It is known that CsZnBi [P4/nmm] has an ML-estimated lattice constant a of 6.006 ångströms.